Neural-network predictions for materials that may not exist (not simulated directly):

ML-r²SCAN+rVV10 run on As2Ba8P2Se [Pnma, No. 62] finished: predicted VBM–CBM gap = 0.00 eV
ML-DFT-r2SCAN run on SrLaGe6 [P-6m2] finished: predicted VBM–CBM gap = 0.00 eV
ML-DFT-r2SCAN run on Cu2O9Sc6Y3 [R-3, No. 148] finished: predicted VBM–CBM gap = 0.00 eV
ML-r²SCAN+rVV10 run on CoTb6Te2 [Pmc21, No. 26] (remark: 4f levels left out) finished: predicted VBM–CBM gap = 0.00 eV
ML-DFT-r2SCAN run on N7Sc4TaTb4 [P4/mmm, No. 123] (remark: 4f levels left out) finished: predicted VBM–CBM gap = 0.00 eV
ML-r²SCAN+rVV10 run on BrCa3Cl5 [Cmmm, No. 65] finished: predicted VBM–CBM gap = 5.51 eV
ML-DFT-r2SCAN run on InO3ScSr2 [P4/nmm, No. 129] finished: predicted VBM–CBM gap = 0.00 eV
ML-DFT-r2SCAN run on CoCuSi2Y [I-4m2, No. 119] finished: predicted VBM–CBM gap = 0.00 eV